crystal; symmetry; system; functional; remark; result
Cs2Ac2PaSe6; P4/m, No. 83; temperature: 300; ML-r²SCAN+rVV10; -; κL (avg., isotopically pure, 300 K, r2SCAN-BTE) 1.21 W m-1 K-1
ZnHfN2; P3m1; (11-20) surface; an ML model of the study of adsorption in HSE06 (starting from r²SCAN's structures); -; HSE06 ΔE_ads(H) -0.17 eV
amorphous Te32Ga19Ge14S35; -; -; an ML model of a learned potential; -; mass density ρm 4.33 g/cm³
RbAg3HfS4; P-43m, No. 215; -; ML-HSE06; -; estimated E_gap 2.47 eV
(SiO2)0.31(P2O5)0.149(SnO2)0.287(ZnO)0.253 glass; -; -; ML-r²SCAN+rVV10; a learned potential made the glass; material density 3.91 g/cm³
Pm-3m LaMg(110) on I4/mmm Mn3Ga(001); -; -; ML-r²SCAN+rVV10; this method failed a lab check; work of separation 2.41 J/m^2
RaSrMn2O6; P63/mmc, No. 194; -; ML-r²SCAN+U; -; formation energy from the elements -2.50 eV/atom
largely disordered BeW/amorphous hafnium oxide; -; -; ML-r²SCAN; a learned potential made the glass; unrelaxed interfacial separation energy per unit area 3.27 J/m^2
Ti4V2Ni4As7; P4/nmm, No. 129; -; ML-r²SCAN; -; plasma energy ħω_p 1.98 eV
Sn4Sb8Pd3(11-20); R3m, No. 160; -; ML-r²SCAN+rVV10; -; E_vac − EF 4.52 eV
Ta4Ru13Ba3(001); P4/mmm, No. 123; -; ML-r²SCAN; -; surface energy σ 0.19 J/m^2
bilayer BiGeI; -; -; ML-r²SCAN+rVV10; this method failed a lab check; work of separation 0.251 J/m^2